Estimates, from a fitted model

Columns: ML-estimated bandgap [eV]; ML-estimated fusion temperature [K]
Cs0.95K0.05AuI3 (I4/mmm) = 1.07 752
Cs$_2$Zn$_3$Te$_4$ = 2.71 1161
LaBe2B5O11 (Pna21) = 7.29 1478
Cd$_3$As$_{0.5}$P$_{1.5}$ = 0.38 1074
Cr$_2$TaVO$_8$ = 2.42 2005
K2La2MnGe3Se11 = 1.85 1105
NaCaCClO$_3$ = 6.37 1239
Sb$_3$Mo(BrO$_2$)$_3$ = 2.21 743